Estimated by a model fitted to DFT

Q: What does ML-hybrid DFT (HSE06) give for Li on Si's site next to Li on Si's site in α-quartz SiO2 (P3221) (remark: shallow levels aren't counted)?
A: The transition level above valence band (+1/0) is 1.12 eV.